- Ca2Sn3O8(31-1) surface in C2/m, from the bulk band edges: ML-r2SCAN meta-GGA VBM depth below vacuum 7.12 eV
- TlNbO4 in Pnna: ML-HSE06+D3 predicted energy gap 3.37 eV
- melt-quenched amorphous Si0.02As0.09S0.89: ML-r2SCAN+D3 (remark: a learned potential made the glass) energy of formation per atom -0.02 eV/atom
- Sr3Ho2Fe17Co6C9 in Pmmm: ML-r2SCAN meta-GGA G-modulus 70 GPa